Estimates from a network trained on simulations for real and hypothetical materials (not first-principles results).

We ran ML-r²SCAN+U and HSE06 on CuTaO3 [R-3c] and found that its clamped-ion dielectric permittivity ε(∞) is 6.23.
We ran ML-HSE06 on Rb3AgCr2O8 [P-3m1] and found that its clamped-ion dielectric permittivity ε(∞) is 3.08.